Estimates for ideal, clean interfaces

{"compound": "Fm3̄m ScB₁₂(100)/R3̄c LaCuO₃(011̄2) stack", "method": "estimated r2SCAN+rVV10", "interface separation energy [J/m2]": 5.4}
{"compound": "Fm-3m HfB12(100) on Cmcm HfSi2(010)", "method": "estimated r2SCAN+rVV10", "interface separation energy [J/m2]": 4.4}
{"compound": "P6₃/mmc AuSn(0001)/Pnma Ni₂Ge(001) stack", "method": "estimated r2SCAN+rVV10", "interface separation energy [J/m2]": 2.8}
{"compound": "P6/mmm BaAg₅(101̄0)/I4/mmm Ba₃In₂O₆(001) stack", "method": "estimated r2SCAN+rVV10", "remark": "this method failed a lab check: work of separation", "interface separation energy [J/m2]": 0.9}